Calculated results with some random noise added

| formula | symmetry | system | functional | remark | result |
|---|---|---|---|---|---|
| HfO2 | Pca21 | Ti_Hf substitutional defect with Sr substituting for Hf as its nearest neighbour | approximate HSE06 | the host may rearrange around Sr_Hf–Ti_Hf(0) | binding energy (positive if they attract) (Sr_Hf(0) + Ti_Hf(0) → Sr_Hf–Ti_Hf(0)) 1.17 eV |
| monoclinic ZrO2 | - | Hf in place of one Zr atom paired with a missing O atom | approximate HSE06 | - | reaction energy gain for Hf_Zr(0) + v_O(+2) → Hf_Zr–v_O(+2) -0.24 eV |
| quartz (SiO2) | P3221 | Zr occupying one Si site immediately neighbouring one C atom in place of a host Si atom | approximate HSE06 | - | binding energy evaluated at the valence band's top 1.21 eV |
| BN | F-43m | Sc migration by the vacancy mechanism, zinc-blende, on B's site, paired with a vacancy of B, charge -3 | approximate r2SCAN | - | rate-limiting migration barrier (in all three dimensions) 4.03 eV |
| β-Si3N4 | - | La atom at an interstitial site carrying total charge +3 | approximate HSE06 | - | activation energy for migration (along [0 0 1]) 0.01 eV |